Estimated by a model fitted to DFT

## HfO2 in Pca21, As on Hf's site next to As on O's site
estimated HSE06 results
remark: shallow levels aren't counted
ε(+8/+6) referenced to the valence band edge: 0.54 eV